Surrogate-model predictions

formula	theory	interfacial work of separation [J/m2]
Na(100) [Im-3m]/Fe(110) [Im-3m]	estimated r²SCAN+rVV10	1.4